ML estimates for materials that may not exist (not first-principles results).

[ML-r2SCAN+U and HSE06] Pb₂MnTiO₆ in No. 14: static dielectric constant ε_0 = 103
[ML-r²SCAN] HfGe₂/diamond(100) Schottky contact: interface energy per unit area = 3.14 J/m^2
[an ML model of a dielectric-dependent hybrid + SOC] β-In0.5Ga1.5O3/β-Al0.25In0.5Ga1.25O3 on β-Ga2O3(−201) (remark: this method failed a lab check): valence-band edge of β-In₀.₅Ga₁.₅O₃ above that of β-Al₀.₂₅In₀.₅Ga₁.₂₅O₃ = -0.05 eV
[ML-r2SCAN+rVV10 with HSE06 band edges] Pnma NiGe(001) on Fm-3m Li2S(111) (remark: this method failed a lab check): Schottky barrier to the conduction band = 1.94 eV
[ML-r2SCAN+rVV10] a-GeNbZrTeOx (Ge:Nb:Zr:Te = 36:28:26:10) (remark: a learned potential made the glass): formation energy E_f = -2.49 eV atom⁻¹
[ML-HSE06 + SOC] In0.4375Al0.25Ga0.3125As0.4375Sb0.5625/Al0.5Ga0.5As0.1875Sb0.8125 on InAs(110) (remark: this method failed a lab check): valence-band edge of In₀.₄₃₇₅Al₀.₂₅Ga₀.₃₁₂₅As₀.₄₃₇₅Sb₀.₅₆₂₅ above that of Al₀.₅Ga₀.₅As₀.₁₈₇₅Sb₀.₈₁₂₅ = -0.05 eV
[ML-r2SCAN+rVV10] LuCl₃ in No. 62, (101) surface plane: ionization potential = 8.16 eV
[ML-r²SCAN] FeCu in No. 166, (0001) surface plane: E_surf = 1.86 J/m^2